Values estimated by a neural network for real and hypothetical materials (not simulated directly).

* BaPt2Zn2 in I4/mmm: ML-DFT (r2SCAN) shear-wave speed cs 1.6 km/s